## a-Se0.68Sb0.12Te0.12Si0.08
an ML model of a learned potential results
density: 4.48 g/cc

## amorphous silicon yttrium titanium oxynitride (Si0.78Y0.11Ti0.11O1.667N0.185)
an ML model of a learned potential results
density: 2.69 g/cc

## a-Se0.38Ge0.26Te0.22As0.14
an ML model of a learned potential results
density: 4.57 g/cc

## amorphous Al92Sr8 oxynitride with 27% N
an ML model of a learned potential results
density: 3.14 g/cc

## a-La0.48Al0.3Ge0.22O1.61
an ML model of a learned potential results
density: 4.88 g/cc

## a-Se0.6S0.24As0.16
an ML model of a learned potential results
density: 3.65 g/cc

## a-S0.73Sb0.13Te0.09Si0.05
an ML model of a learned potential results
density: 3.06 g/cc

## a-Se0.63As0.23Si0.14
an ML model of a learned potential results
density: 3.72 g/cc

## a-Te0.45As0.43Ga0.12
an ML model of a learned potential results
density: 5.19 g/cc

## amorphous Ta50Si41Y9 oxynitride with 6% N
an ML model of a learned potential results
density: 5.07 g/cc

## a-Ge0.56Ta0.44O2.22
an ML model of a learned potential results
density: 4.84 g/cc

## glassy Mg0.49Si0.44Ta0.07O1.37N0.12
an ML model of a learned potential results
density: 3.23 g/cc

## a-Al0.72Si0.17Mg0.11O1.53
an ML model of a learned potential results
density: 2.79 g/cc

## a-Te0.68Al0.32O1.84
an ML model of a learned potential results
density: 4.20 g/cc

## amorphous Si62Sc31Ta7 oxynitride with 35% N
an ML model of a learned potential results
density: 3.46 g/cc

## amorphous Si73Al20Y7 oxide
an ML model of a learned potential results
density: 2.46 g/cc

## a-P0.55S0.37Sb0.08
an ML model of a learned potential results
density: 2.92 g/cc

## amorphous Al53As47 oxynitride with 5% N
an ML model of a learned potential results
density: 3.37 g/cc

## a-Se0.39Te0.26As0.21Sb0.14
an ML model of a learned potential results
density: 5.02 g/cc

## amorphous silicon aluminum oxynitride (Si0.59Al0.41O1.539N0.171)
an ML model of a learned potential results
density: 2.53 g/cc

## a-Si0.53Y0.37Al0.1O1.77
an ML model of a learned potential results
density: 3.45 g/cc

## amorphous Si64La26Ti10 oxynitride with 22% N
an ML model of a learned potential results
density: 3.79 g/cc

## a-Se0.45Ge0.41S0.09Te0.05
an ML model of a learned potential results
density: 4.34 g/cc

## amorphous silicon aluminum yttrium lanthanum oxynitride (Si0.51Al0.23Y0.19La0.07O1.068N0.458)
an ML model of a learned potential results
density: 3.61 g/cc

## amorphous La63Si26Ta11 oxide
an ML model of a learned potential results
density: 5.67 g/cc

## a-Si0.88Mg0.12Ox
an ML model of a learned potential results
density: 2.24 g/cc

## amorphous As52Mg48 oxynitride with 18% N
an ML model of a learned potential results
density: 3.68 g/cc

## a-Se0.9Ga0.07Si0.03
an ML model of a learned potential results
density: 4.07 g/cc

## a-Si0.69Y0.16Al0.15O1.84
an ML model of a learned potential results
density: 2.72 g/cc

## a-Se0.77Sb0.15S0.08
an ML model of a learned potential results
density: 4.42 g/cc

## a-Si0.61Ti0.39Ox
an ML model of a learned potential results
density: 2.71 g/cc

## amorphous Si93Mg7 oxynitride with 6% N
an ML model of a learned potential results
density: 2.29 g/cc